Estimated by a model fitted to DFT

When tetragonal Cu2HgSiTe4(001) deposited on rhombohedral KLaS2(10-14) is calculated with ML-estimated r2SCAN+rVV10, the work per unit area to separate the interface into two free surfaces is 0.59 J/m2. We ran ML-estimated r2SCAN+rVV10 on P63/mmc Re(0001) on Pnma Nb2C(100) and found that its work per unit area to separate the interface into two free surfaces is 3.96 J/m2. When Fm-3m Rh(100) on I-4 ZnIn2Se4(100) is calculated with ML-estimated r2SCAN+rVV10 (remark: this method failed a lab check: work of separation), the work per unit area to separate the interface into two free surfaces is 1.91 J/m2. When CsCl-type HoRh(110) deposited on hexagonal MoP(10-10) is calculated with ML-estimated r2SCAN+rVV10, the work per unit area to separate the interface into two free surfaces is 3.42 J/m2. When monoclinic Ni3Sn4(100) deposited on cubic YPd3(111) is calculated with ML-estimated r2SCAN+rVV10, the work per unit area to separate the interface into two free surfaces is 2.7 J/m2. We ran ML-estimated r2SCAN+rVV10 on Zr(0001)/YSi(010) (remark: this method has passed no lab check, and failed one on pairs that react) and found that its reversible work per unit area to separate the interface into two free surfaces is 2.39 J/m2. We ran ML-estimated r2SCAN+rVV10 on hexagonal Pt2Si3(10-10) deposited on B2 YbIn(100) and found that its work per unit area to separate the interface into two free surfaces is 2.52 J/m2. When hexagonal MnAs(10-10) deposited on orthorhombic V2B3(010) is calculated with ML-estimated r2SCAN+rVV10, the work per unit area to separate the interface into two free surfaces is 2.94 J/m2. We ran ML-estimated r2SCAN+rVV10 on cubic HfRu(100) deposited on hexagonal Pt2B(0001) and found that its work per unit area to separate the interface into two free surfaces is 5.13 J/m2. When tetragonal VNi3(112) deposited on cubic TiIr3(110) is calculated with ML-estimated r2SCAN+rVV10, the work per unit area to separate the interface into two free surfaces is 5.04 J/m2. When cubic HoTe(100) deposited on ReO3-type ScF3(110) is calculated with ML-estimated r2SCAN+rVV10 (remark: this method failed a lab check: work of separation), the work per unit area to separate the interface into two free surfaces is 0.78 J/m2. We ran ML-estimated r2SCAN+rVV10 on B1 LiF(100) deposited on cubic NaBr(100) and found that its work per unit area to separate the interface into two free surfaces is 0.22 J/m2. We ran ML-estimated r2SCAN+rVV10 on Cmc21 Al4CO4(110) on P6322 BaAl2O4(10-10) and found that its work per unit area to separate the interface into two free surfaces is 2.51 J/m2. We ran ML-estimated r2SCAN+rVV10 on cubic ScB12(100) deposited on cubic antiperovskite K3OI(100) (remark: this method failed a lab check: work of separation) and found that its work per unit area to separate the interface into two free surfaces is 2.32 J/m2. When Pt(111)/K-terminated KMgF3(001) is calculated with ML-estimated r2SCAN+rVV10 (remark: this method failed a lab check: a work of adhesion's change between two substrates), the reversible work per unit area to separate the interface into two free surfaces is 0.38 J/m2. When ilmenite-type CaSnO3(10-14) deposited on orthorhombic PrScO3(100) is calculated with ML-estimated r2SCAN+rVV10, the work per unit area to separate the interface into two free surfaces is 2.17 J/m2. We ran ML-estimated r2SCAN+rVV10 on C2/c Ta2O5(100) on R-3m Ba3As2O8(0001) and found that its work per unit area to separate the interface into two free surfaces is 0.6 J/m2. When P63/mmc CuScO2(11-20) on Fm-3m CaF2(110) is calculated with ML-estimated r2SCAN+rVV10, the work per unit area to separate the interface into two free surfaces is 1.46 J/m2. When tetragonal FeNi(101) deposited on rutile-type IrO2(100) is calculated with ML-estimated r2SCAN+rVV10, the work per unit area to separate the interface into two free surfaces is 4.06 J/m2. We ran ML-estimated r2SCAN+rVV10 on Fm-3m Rb2PtCl6(100) on P4/mmm TlAlF4(001) and found that its work per unit area to separate the interface into two free surfaces is 0.22 J/m2. When hexagonal Ho(0001) deposited on rhombohedral Ga2O3(0001) is calculated with ML-estimated r2SCAN+rVV10 (remark: this method failed a lab check: work of separation), the work per unit area to separate the interface into two free surfaces is 3.02 J/m2. We ran ML-estimated r2SCAN+rVV10 on Fm-3m Th(111) on P63/mmc AlTi4N3(0001) and found that its work per unit area to separate the interface into two free surfaces is 3.25 J/m2. When hexagonal Hf5Si3(10-10) deposited on double perovskite Ca3WO6(001) is calculated with ML-estimated r2SCAN+rVV10 (remark: this method failed a lab check: work of separation), the work per unit area to separate the interface into two free surfaces is 2.08 J/m2. We ran ML-estimated r2SCAN+rVV10 on cubic ScPt(110) deposited on MgCu2-type YNi2(110) and found that its work per unit area to separate the interface into two free surfaces is 2.98 J/m2. We ran ML-estimated r2SCAN+rVV10 on C2/c BiVO4(010) on Pna21 CdP2(010) and found that its work per unit area to separate the interface into two free surfaces is 0.7 J/m2. We ran ML-estimated r2SCAN+rVV10 on P63/mmc Ti2AlC(0001) on Fd-3m YRh2(110) and found that its work per unit area to separate the interface into two free surfaces is 4.44 J/m2. We ran ML-estimated r2SCAN+rVV10 on rhombohedral Ga3PO7(11-20) deposited on M-GdNbO4(110) and found that its work per unit area to separate the interface into two free surfaces is 1.89 J/m2. We ran ML-estimated r2SCAN+rVV10 on monoclinic NbAs2(20-1) deposited on trigonal BaMg2Bi2(0001) (remark: this method failed a lab check: work of separation) and found that its work per unit area to separate the interface into two free surfaces is 1.08 J/m2. We ran ML-estimated r2SCAN+rVV10 on cubic Sc3InN(100) deposited on orthorhombic Rh2S3(100) (remark: this method failed a lab check: work of separation) and found that its work per unit area to separate the interface into two free surfaces is 3.22 J/m2. When La(111)/Al-terminated Ti2AlN(0001) is calculated with ML-estimated r2SCAN+rVV10 (remark: this method has passed no lab check, and failed one on pairs that react), the reversible work per unit area to separate the interface into two free surfaces is 2.35 J/m2. When tetragonal ZrAl3(001) deposited on tetragonal Cr5B3(001) is calculated with ML-estimated r2SCAN+rVV10, the work per unit area to separate the interface into two free surfaces is 5.29 J/m2. When F-43m ZnTe(110) on Fm-3m Cs2ZrCl6(100) is calculated with ML-estimated r2SCAN+rVV10, the work per unit area to separate the interface into two free surfaces is 0.14 J/m2.